Estimates, from a fitted model

BaB0.1Ga7.9As4 has an ML-estimated Debye θ that is 224 kelvin.
LaH3CClO7 (P4_1) has an ML-estimated Debye θ that is 325 kelvin.
W0.9Mo0.1 has an ML-estimated Debye θ that is 393 kelvin.
PAl12 has an ML-estimated Debye θ that is 392 kelvin.